1. Sr6IrV4O18 (space group R-3m): ML-r2SCAN modulus of rigidity 38.2 GPa
2. Cs2Ni(H2P2O7)2·2H2O (space group P-1): ML-r2SCAN+U modulus of rigidity 11.4 GPa